Approximate values from a learned model for real and hypothetical materials (not calculations):

ML-r²SCAN+rVV10 with HSE06 band edges run on La2Hf2O7(110)/Ga4GeO8(001) finished: valence band offset ΔEv (positive if lower in Ga4GeO8) = 0.84 eV
ML-r²SCAN+rVV10 with HSE06 band edges run on Zn2V2O7(110)/BeS(111)B finished: valence band offset ΔEv (positive if lower in BeS) = -2.03 eV
ML-r²SCAN+rVV10 with HSE06 band edges run on P4mm BaTiO3(210) on P-3m1 CaMg2As2(10-11) finished: valence band offset ΔEv (positive if lower in CaMg2As2) = -3.02 eV
ML-r²SCAN+rVV10 with HSE06 band edges run on Fm-3m NaF(100) on P3221 SiO2(10-11), fit 2 finished: valence band offset ΔEv (positive if lower in SiO2) = 0.23 eV
ML-r²SCAN+rVV10 with HSE06 band edges run on HgF2(110)/HfGeTe4(010), coincidence cell 2 finished: valence band offset ΔEv (positive if lower in HfGeTe4) = -2.49 eV
ML-r²SCAN+rVV10 with HSE06 band edges run on P-3m1 HfS2(0001) on Cmcm DyCl3(010) (remark: 4f levels left out) finished: valence band offset ΔEv (positive if lower in DyCl3) = 1.66 eV
ML-r²SCAN+rVV10 with HSE06 band edges run on P21/m HfSe3(10-1) on Fm-3m HfO2(110) finished: valence band offset ΔEv (positive if lower in HfO2) = 2.66 eV
ML-r²SCAN+rVV10 with HSE06 band edges run on KErS2(10-14)/ZnAl2Te4(001), coincidence cell 3 (remark: 4f levels left out) finished: valence band offset ΔEv (positive if lower in ZnAl2Te4) = -1.45 eV
ML-r²SCAN+rVV10 with HSE06 band edges run on Gd3GaO6(110)/Ga4GeO8(001) (remark: 4f levels left out) finished: valence band offset ΔEv (positive if lower in Ga4GeO8) = 0.88 eV
ML-r²SCAN+rVV10 with HSE06 band edges run on A-type Sm2O3(0001)/Cu2WS4(001) (remark: 4f levels left out) finished: valence band offset ΔEv (positive if lower in Cu2WS4) = -0.19 eV
ML-r²SCAN+rVV10 with HSE06 band edges run on P-4m2 AlGaAs2(112) [zincblende (110)] on P63mc CdS(10-10) finished: valence band offset ΔEv (positive if lower in CdS) = 1.17 eV
ML-r²SCAN+rVV10 with HSE06 band edges run on I-42m Cu2CdSiTe4(103) on Pnma MoO3(100) finished: valence band offset ΔEv (positive if lower in MoO3) = 2.86 eV
ML-r²SCAN+rVV10 with HSE06 band edges run on monoclinic HfZrO4(102) [ferroelectric hafnia (210)]/RbBr(100) finished: valence band offset ΔEv (positive if lower in RbBr) = 0.00 eV
ML-r²SCAN+rVV10 with HSE06 band edges run on SrH2(100)/cubic GeTe(100) finished: valence band offset ΔEv (positive if lower in GeTe) = -2.41 eV
ML-r²SCAN+rVV10 with HSE06 band edges run on P-421m BaS3(001) on I-43m Ca4Al6O13(100) finished: valence band offset ΔEv (positive if lower in Ca4Al6O13) = 0.93 eV
ML-r²SCAN+rVV10 with HSE06 band edges run on SrCl2(111)/Si(110), coincidence cell 2 finished: valence band offset ΔEv (positive if lower in Si) = -3.55 eV
ML-r²SCAN+rVV10 with HSE06 band edges run on Hg2GeSe4(001)/BiFeO3(11-20) finished: valence band offset ΔEv (positive if lower in BiFeO3) = 1.03 eV
ML-r²SCAN+rVV10 with HSE06 band edges run on InGaAs2(100) [zincblende (110)]/ZrSiO4(100) finished: valence band offset ΔEv (positive if lower in ZrSiO4) = 4.12 eV
ML-r²SCAN+rVV10 with HSE06 band edges run on Fm-3m SrO(100) on Pnma Sr3GeO(100) finished: valence band offset ΔEv (positive if lower in Sr3GeO) = -3.76 eV
ML-r²SCAN+rVV10 with HSE06 band edges run on BaMoO4(101)/SrAu2O4(112) finished: valence band offset ΔEv (positive if lower in SrAu2O4) = -1.66 eV
ML-r²SCAN+rVV10 with HSE06 band edges run on MgGeP2(110)/tetragonal TiSe2(110), coincidence cell 2 finished: valence band offset ΔEv (positive if lower in TiSe2) = -0.23 eV
ML-r²SCAN+rVV10 with HSE06 band edges run on CdCl2(0001)/InP(100) finished: valence band offset ΔEv (positive if lower in InP) = -3.95 eV
ML-r²SCAN+rVV10 with HSE06 band edges run on Fm-3m Rb2S(111) on F-43m GaAs(100), fit 2 finished: valence band offset ΔEv (positive if lower in GaAs) = -1.33 eV
ML-r²SCAN+rVV10 with HSE06 band edges run on SrGd2O4(001)/RbYS2(11-20) (remark: 4f levels left out) finished: valence band offset ΔEv (positive if lower in RbYS2) = -1.03 eV
ML-r²SCAN+rVV10 with HSE06 band edges run on rhombohedral LaAlO3(01-12)/CuAlS2(110) finished: valence band offset ΔEv (positive if lower in CuAlS2) = -1.67 eV
ML-r²SCAN+rVV10 with HSE06 band edges run on Pnma GdScO3(100) on R3m InSe(0001) (remark: 4f levels left out) finished: valence band offset ΔEv (positive if lower in InSe) = -1.22 eV
ML-r²SCAN+rVV10 with HSE06 band edges run on P-1 Ca2V2O7(101) on P-4m2 HgCdTe2(112) [zincblende (110)] finished: valence band offset ΔEv (positive if lower in HgCdTe2) = -3.18 eV
ML-r²SCAN+rVV10 with HSE06 band edges run on P63/mmc MoSe2(0001) on C2/c Bi2Se3O10(100) finished: valence band offset ΔEv (positive if lower in Bi2Se3O10) = 3.47 eV
ML-r²SCAN+rVV10 with HSE06 band edges run on GaGeTe(0001)/Cu2HgSiTe4(103) finished: valence band offset ΔEv (positive if lower in Cu2HgSiTe4) = -0.05 eV
ML-r²SCAN+rVV10 with HSE06 band edges run on KAs(001)/TlErS2(0001) (remark: 4f levels left out) finished: valence band offset ΔEv (positive if lower in TlErS2) = 0.84 eV
ML-r²SCAN+rVV10 with HSE06 band edges run on Cs2Se3(010)/Bi2GeTe4(0001) finished: valence band offset ΔEv (positive if lower in Bi2GeTe4) = 0.31 eV
ML-r²SCAN+rVV10 with HSE06 band edges run on R-3m NaLuS2(0001) on I-42d CuBSe2(101) finished: valence band offset ΔEv (positive if lower in CuBSe2) = -0.52 eV